Approximate values from a learned model for possibly hypothetical materials (not simulated directly):

With ML-r2SCAN with HSE06 band edges, we obtain for Cl on O's site in La2WO6 [P212121] (in the growth that favours it most) (remark: further charges may be stable) a formation energy with Fermi level in mid gap of 0.25 eV.
Calculations on a Nb-on-W substitution in WS2 [P63/mmc] (in the growth environment that most promotes this defect) with ML-r2SCAN+rVV10 with HSE06 band edges (remark: further charges may be stable) yield a formation energy with Fermi level in mid gap of -0.54 eV.